Surrogate-model predictions

Calculations on a Li_i interstitial beside a Nb_Hf substitution in monoclinic HfO2 with surrogate HSE06 yield a binding energy of the +1 complex of 0.18 eV.